OsV gate on HfO2
functional: ML-DFT (r2SCAN)
remark: a learned potential made the glass
work per unit area to separate the interface without relaxation: 3.10 J/m^2